Neural-network predictions for materials that may not exist:

Task: estimate the ML-r2SCAN+rVV10 result for the WSi2(110)/1L-MoS2 contact.
Answer: unrelaxed work of separation 0.95 J/m²

Task: estimate the ML-r2SCAN+rVV10 result for the 1T-TaSe2/1L-PtSe2 contact.
Answer: unrelaxed work of separation 0.29 J/m²

Task: estimate the ML-r2SCAN+rVV10 result for the NiTe2/1L-HfS2 contact.
Answer: unrelaxed work of separation 0.28 J/m²

Task: estimate the ML-r2SCAN+rVV10 result for the Cd(0001)/1L-GaSe contact.
Answer: unrelaxed work of separation 0.34 J/m²

Task: estimate the ML-r2SCAN+rVV10 result for the Ir(110)/1L-arsenene contact.
Answer: unrelaxed work of separation 3.41 J/m²

Q: What does ML-r2SCAN+rVV10 give for the Ru(11-20)/1L-antimonene contact?
A: The unrelaxed work of separation is 4.67 J/m².

Task: estimate the ML-r2SCAN+rVV10 result for the Mo(110)/1L-SnS contact.
Answer: unrelaxed work of separation 3.93 J/m²

Q: What does ML-r2SCAN+rVV10 give for monolayer α-In2Se3 (octahedral In down) on Os(0001)?
A: The unrelaxed work of separation is 2.54 J/m².

Task: estimate the ML-r2SCAN+rVV10 result for the Sn(101)/1L-ZrS2 contact.
Answer: unrelaxed work of separation 0.47 J/m²

Q: What does ML-r2SCAN+rVV10 give for the ZrN(100)/1L-antimonene contact?
A: The unrelaxed work of separation is 1.41 J/m².

Task: estimate the ML-r2SCAN+rVV10 result for the W(100)/1L-PbI2 contact.
Answer: unrelaxed work of separation 2.56 J/m²

Q: What does ML-r2SCAN+rVV10 give for monolayer MoSe2 on Bi(01-12)?
A: The unrelaxed work of separation is 0.36 J/m².

Task: estimate the ML-r2SCAN+rVV10 result for monolayer phosphorene on graphite.
Answer: unrelaxed work of separation 0.34 J/m²

Task: estimate the ML-r2SCAN+rVV10 result for monolayer MoTe2 on Al(100).
Answer: unrelaxed work of separation 0.41 J/m²

Task: estimate the ML-r2SCAN+rVV10 result for the In(001)/1L-HfSe2 contact.
Answer: unrelaxed work of separation 0.43 J/m²

Q: What does ML-r2SCAN+rVV10 give for the W(110)/1L-MoS2 contact?
A: The unrelaxed work of separation is 1.91 J/m².

Q: What does ML-r2SCAN+rVV10 give for the TaS2/1L-WSe2 contact?
A: The unrelaxed work of separation is 0.35 J/m².

Q: What does ML-r2SCAN+rVV10 give for monolayer SnSe2 on NiAl(110)?
A: The unrelaxed work of separation is 4.49 J/m².

Q: What does ML-r2SCAN+rVV10 give for the W(111)/1L-WSi2N4 contact?
A: The unrelaxed work of separation is 0.48 J/m².

Task: estimate the ML-r2SCAN+rVV10 result for the Ag(100)/1L-α-In2Se3 (tetrahedral In down) contact.
Answer: unrelaxed work of separation 0.56 J/m²

Q: What does ML-r2SCAN+rVV10 give for the Ta2Se/1L-GaSe contact?
A: The unrelaxed work of separation is 0.28 J/m².

Q: What does ML-r2SCAN+rVV10 give for the Ti3C2Cl2/1L-HfSe2 contact?
A: The unrelaxed work of separation is 0.24 J/m².

Task: estimate the ML-r2SCAN+rVV10 result for the WSi2(110)/1L-TiS3 contact.
Answer: unrelaxed work of separation 1.90 J/m²

Task: estimate the ML-r2SCAN+rVV10 result for monolayer SnO on Td-MoTe2.
Answer: unrelaxed work of separation 0.20 J/m²